# Surrogate-model predictions for real and hypothetical materials

VO(AsO4)·2H2O (Pc) was studied in ML-B3LYP, where its optical dielectric constant equals 3.09.
Within ML-DFT-r2SCAN, magnesium wolframate (MgWO4) (I41/a) is found to have a r2SCAN high-frequency relative permittivity of 4.00.